# Estimates from a network trained on simulations for known or invented materials (not calculations)

Compound & Space group & Theory & Electronic density of states at the Fermi level N(EF) [per eV per atom] \\
\hline
In₆SnZr₂ & Amm2, orthorhombic & ML-r2SCAN+rVV10 & 0.39 \\
Cu₂IrZn & Fm3̄m, cubic & ML-r2SCAN & 0.43 \\
Ca3InAsTe3 & Pm-3m & ML-r2SCAN+rVV10 & 0.21 \\
B₁₂Ga₇Si₂Ta₃ & Pbam, orthorhombic & ML-r2SCAN & 0.17 \\
Fe₂GePd & P2₁/m, monoclinic & ML-r2SCAN & 0.44 \\
GaIrNb₂Zr₂ & P6̄2m, hexagonal & ML-r2SCAN & 0.7 \\
Ca2NaSbAs & P21/m & ML-r2SCAN+rVV10 & 0.26 \\
C₄Hf₈O & P4̄m2, tetragonal & ML-r2SCAN & 0.38 \\